# Values estimated by a neural network (not calculations)

K8Sr2Zr2Ge2S13 (P-1); ML-r2SCAN+SOC; spin-orbit-induced spin splitting in the conduction band: 0.0 meV
glassy Ga41La6.7O14.1N38.2; ML-r2SCAN with HSE06's shift (remark: a learned potential made the glass; this method failed a lab check); index of refraction (n) for 633 nm light: 2.294
Ca5NiO6 (C2/m); ML-r2SCAN and HSE06; clamped-ion polarisability: 17.2 Å³ per formula unit
Ba2MnF7 (C2/m); ML-r2SCAN+U+rVV10; mean sound velocity vm: 2.36 km/s
Mg12Sc15Fe2Rh (Cmce); ML-r2SCAN; longitudinal sound velocity vL: 5.54 km/s
PbNiF4 (Pc); ML-r2SCAN+U; minimum lattice thermal conductivity κ_min: 0.784 W/(m K)
MgMn2SnS4 (P1), S_i center, in the growth that favours it most; ML-r2SCAN with HSE06 band edges (remark: further charges may be stable); defect formation energy of the 0 charge state for EF at the valence band edge: 1.14 eV
Sr4ScV3O12 (I4/mmm); ML-r2SCAN+U shifted to the HSE06 gap; predicted absorption onset relative to the band gap: 0.766 eV
MgCu2Ir2Pt2 (P4/mmm); ML-r2SCAN; volume: 14.1 Å^3/atom
Ag2Au8Ga (C2/m); ML-r2SCAN; lowest plasma frequency ωp: 6.37 eV
NdHo3S6 (P21/m), (101) surface plane; ML-r2SCAN+rVV10 (remark: 4f levels left out); predicted band gap energy at the crystal face: 0.75 eV
Mg5Al3Cu10Sn12 (C2/m); ML-r2SCAN; optical reflectivity R at 550 nm: 67.6 %
HIn7 (Fm-3m); ML-r2SCAN; total density of states (TDOS) at EF: 0.384 per eV per atom
Cs5ErSnS6 (Pnma); ML-r2SCAN (remark: 4f levels left out); r²SCAN bandgap excluding SOC: 2.71 eV
IrPt6CuSi4 (P42/mmc); ML-r2SCAN; T_vis of a 10 nm film: 24.3 %
CsCrP2S7 (C2); ML-r2SCAN; gap to the next-higher conduction band in the same spin channel: 0.03 eV
In4As3P (P-43m), O on P's site, in the growth that favours it most; ML-r2SCAN+rVV10 with HSE06 band edges (remark: further charges may be stable); defect formation energy of the -1 charge state for EF at the valence band edge: 3.02 eV
MgCdTe2 (R3m); ML-r2SCAN+rVV10 shifted to the HSE06 gap; energy at which direct absorption first reaches 10 per micrometre: 3.34 eV
SrPd2AuGe (P4/nmm); ML-r2SCAN; ε2^inter(0.75 eV): 35.8
Ca2LiN (P4/mmm); ML-r2SCAN+rVV10; optical reflectivity R at 550 nm: 22.0 %
Al8ZnGa3Cu20 (C2/m); ML-r2SCAN; Young's modulus: 146 GPa
Ga2AlAs3 (P212121), at 300 K; ML-r2SCAN+rVV10; percentage contribution of tunneling to thermal conductivity: 0.6
Ag6InAl (P4/mmm); ML-r2SCAN; g(EF): 0.286 per eV per atom